# ML estimates for real and hypothetical materials

We ran ML-r2SCAN meta-GGA on Mg3Zr15Zn9Cu (Cmc21) and found that its ħω_p is 1.67 eV.
When Rh3P2 (P-3m1, trigonal) is calculated with ML-r2SCAN+rVV10, the ħω_p is 4.92 eV.
We ran ML-r2SCAN meta-GGA on Ag5SbSe5 (C2/m) and found that its ħω_p is 3.20 eV.
We ran ML-r2SCAN meta-GGA on NiPdCuGa (R3m, rhombohedral) and found that its ħω_p is 6.36 eV.
We ran ML-r2SCAN meta-GGA on Ta4CoSi (Cmmm, orthorhombic) and found that its ħω_p is 2.74 eV.
We ran ML-r2SCAN+rVV10 on Ba2TmReO6 (Fm-3m, cubic) and found that its ħω_p is 1.93 eV.
We ran ML-r2SCAN meta-GGA on VPd5 (Cmmm) and found that its ħω_p is 3.67 eV.
When GaW2Ru5B2 (Cmmm) is calculated with ML-r2SCAN meta-GGA, the ħω_p is 3.17 eV.
When SrNdMgZn2Ga6Ir (Cmmm, orthorhombic) is calculated with ML-r2SCAN meta-GGA, the ħω_p is 4.20 eV.
When Ba3Zn8In3 (Immm, orthorhombic) is calculated with ML-r2SCAN meta-GGA, the ħω_p is 3.58 eV.
When Sr15CaGa7Au22 (P3, trigonal) is calculated with ML-r2SCAN meta-GGA, the ħω_p is 2.28 eV.
We ran ML-r2SCAN meta-GGA on Sc12Ni6P (Im-3, cubic) and found that its ħω_p is 1.58 eV.
We ran ML-r2SCAN meta-GGA on CuNb3S6 (P63/mcm, hexagonal) and found that its ħω_p is 2.37 eV.
We ran ML-r2SCAN meta-GGA on Ba4Sr8Ca (R-3m, rhombohedral) and found that its ħω_p is 1.40 eV.
We ran ML-r2SCAN+rVV10 on Ca2AgPt3Sb4 (P-4m2, tetragonal) and found that its ħω_p is 4.05 eV.
When Sc3NiAg2 (P-3m1, trigonal) is calculated with ML-r2SCAN meta-GGA, the ħω_p is 4.62 eV.
We ran ML-r2SCAN meta-GGA on Pt2CuAl (P4/mmm, tetragonal) and found that its ħω_p is 4.73 eV.
When MnCo6Ni9Bi (P-1) is calculated with ML-r2SCAN meta-GGA, the ħω_p is 4.20 eV.
When Ba2Ir4InSi3 (P-4m2, tetragonal) is calculated with ML-r2SCAN meta-GGA, the ħω_p is 3.74 eV.
When VGaSn4 (P4/mcc) is calculated with ML-r2SCAN meta-GGA, the ħω_p is 3.43 eV.
When ZnIn2Al (P4mm) is calculated with ML-r2SCAN meta-GGA, the ħω_p is 9.48 eV.
When MgNi2Pt8 (C2/m, monoclinic) is calculated with ML-r2SCAN meta-GGA, the ħω_p is 3.31 eV.
We ran ML-r2SCAN meta-GGA on SrBa4Cu5 (P4/mmm, tetragonal) and found that its ħω_p is 3.96 eV.
We ran ML-r2SCAN meta-GGA on TiPd5Sn (Pmm2, orthorhombic) and found that its ħω_p is 2.90 eV.